Estimates, from a fitted model

Each compound, then its ML-estimated band gap [electron-volts]
Cc CdNa(BS2)3: 3.02
BiZnNbO₅: 3.00
KFeTe2: 0.53
Sm₂Tc₂S₇: 0.94
Pb₂CuCl₆: 2.46
Cs2Mg3Se4: 3.59
CuGa₀.₈₇In₀.₁₃S₂: 2.29
ErBiAs₂O₈: 3.74
CeS₀.₈₅Se₀.₁₅F: 2.10
Sr₀.₆₁Cu₀.₃₉CO₃: 3.18
Tl₁.₈₅Ag₀.₁₅CdSiTe₄: 1.05
In₀.₃Fe₁.₇O₃: 2.07
Al₀.₉₇Ga₀.₀₃P: 2.50
VAg₃S₄: 1.28
BaHgSiS₄: 3.36
Nd(GaS₂)₃: 2.67
Lu₅ZnS₈: 2.72
CuI₁.₈₄P₀.₁₆O₆: 2.52
Sc2CdGa4S3O7: 3.34
GdTeBr: 2.08
CeMg₃P₃: 0.89
MoSe₀.₇₄Te₁.₂₆: 1.16
Cd₀.₅₃Cl₂Hg₀.₄₇: 4.60
K₂WN₂: 1.21
Cs₂.₉₂Rb₀.₀₈Sb: 1.42
CdSnSb₂: 0.09
Rb₂Pb(SeO₃)₂: 3.92
Ce₁.₈₄La₀.₁₆O₃: 2.63
Cs₂Ga₀.₀₆Sn₀.₉₇I₅.₉₄: 1.20
Cmc2₁ Na₀.₉Zn₀.₁Ge₁.₈B₀.₂N₃: 3.44
Rb₃Al₂P₃O₁₂: 7.08
P31 BaCu2Ge0.05Sn0.95Se4: 1.65